Here, SbP5 has an ML-estimated melting point of 1265 kelvin.

What's the ML-estimated melting point of Mg₁₃P₁₀? It's 1446 K.